{"compound": "Rh3Pd8GaZn24", "space_group": "R3m, no. 160", "method": "ML-r²SCAN", "worst-axis ρ_0λ [×10⁻¹⁶ Ω m²]": 21.7}
{"compound": "GePd3Se4", "space_group": "P42/m, no. 84", "method": "ML-HSE", "estimated minimum direct band gap with spin-orbit coupling [eV]": 0.87}